compound & symmetry & method & remark & estimated band gap [eV] \\
\hline
ZnNaKAs2O7 & P2_1/c & ML-DD-RSH-CAM with spin-orbit coupling & - & 7.99 \\
Ge5Te3 & P-3m1 & ML-HSE06 & - & 0.00 \\
SrTl2Po2 & F-43m & ML-HSE06 & - & 1.31 \\
Sr2GeAs4 & I-42d & ML-HSE06 & - & 0.98 \\
AgNiO4 & P-1 & ML-HSE06 & - & 0.62 \\
Zr3PtO8 & P-43m & an ML model of an optimally tuned hybrid with spin-orbit coupling & - & 3.98 \\
PbLi2O2 & C2/c & ML-HSE06 & - & 3.05 \\
Sm2Sr2W3O16S & P1 & ML-HSE06 & 4f levels left out & 4.57 \\